Compound; Symmetry; Theory; Compression modulus [GPa]
Ga4Zr5La5Ge4; No. 5; ML-DFT-r2SCAN; 78
Sc3InSe6; C222; ML-r2SCAN+rVV10; 56